Estimated by a model fitted to DFT

MgB₂ (101̄0) on a Ti₃B₄ (001) substrate by ML-estimated r2SCAN+rVV10 -> work of separation (WoS) 5.06 J/m2
I4/mcm CuAl2(101) on P-6m2 TaN(10-11) by ML-estimated r2SCAN+rVV10 -> work of separation (WoS) 3.25 J/m2
ZrB₂ (0001) on a CuInS₂ (101) substrate by ML-estimated r2SCAN+rVV10 (remark: this method failed a lab check: work of separation) -> work of separation (WoS) 3.33 J/m2
Hf (0001) on a GaBO₃ (101̄4) substrate by ML-estimated r2SCAN+rVV10 (remark: this method failed a lab check: work of separation) -> work of separation (WoS) 2.75 J/m2
Mg₃Sb₂ (0001) on a rhombohedral Al₂O₃ (011̄2) substrate by ML-estimated r2SCAN+rVV10 -> work of separation (WoS) 1.05 J/m2
Ir₃Ge₇ (100) on a CuAu (001) substrate by ML-estimated r2SCAN+rVV10 -> work of separation (WoS) 3.03 J/m2
Ag₂F (011̄1) on an AgAlSe₂ (101) substrate by ML-estimated r2SCAN+rVV10 (remark: this method failed a lab check: work of separation) -> work of separation (WoS) 1.46 J/m2
ZrH₂ (101) on an IrAs₃ (100) substrate by ML-estimated r2SCAN+rVV10 (remark: this method failed a lab check: work of separation) -> work of separation (WoS) 1.77 J/m2
VIr₃ (100) on a triclinic HfZrO₄ (001) [baddeleyite (001)] substrate by ML-estimated r2SCAN+rVV10 (remark: this method failed a lab check: work of separation) -> work of separation (WoS) 3.1 J/m2
P63/mmc PtSb(10-11) on P42/mnm RuO2(100) by ML-estimated r2SCAN+rVV10 -> work of separation (WoS) 1.35 J/m2
Bi (0001)–Ni₂Si (101) interface by ML-estimated r2SCAN+rVV10 (remark: this method has passed no lab check, and failed one on pairs that react) -> interfacial cleavage energy 1.48 J/m2
MgNb₂O₆ (100) on a SrCO₃ (001) substrate by ML-estimated r2SCAN+rVV10 -> work of separation (WoS) 1.79 J/m2